These calculated values have been blurred a little, so none is exact.

The E_v(MgS) - E_v(Al0.625Ga0.375As) for the MgS/Ga0.375Al0.625As heterojunction grown on Ge(110), according to approximate HSE06 + spin-orbit coupling, is -2.3 eV.
Entry for the ZnO/Zn0.6875Mg0.3125O heterojunction grown on ZnO(0001) (remark: this method failed a lab check: barrier for holes): approximate HSE06 + spin-orbit coupling E_v(ZnO) - E_v(Mg0.3125Zn0.6875O) = 0.36 eV.
Density functional theory with approximate dielectric-dependent hybrid + spin-orbit coupling puts the E_v(β-Al0.75In0.25GaO3) - E_v(β-Al1.25Ga0.75O3) for β-Al0.75In0.25GaO3/β-Al1.25Ga0.75O3 on β-Al0.75In0.25GaO3(010) (remark: this method failed a lab check: barrier for holes) at about 0.23 eV.
The approximate HSE06 + spin-orbit coupling value of the E_v(In0.25Al0.75Sb) - E_v(Zn0.5Mg0.5Te) for the Al0.75In0.25Sb/Mg0.5Zn0.5Te heterojunction grown on Zn0.5Mg0.5Te(110) is about 1.2 eV.
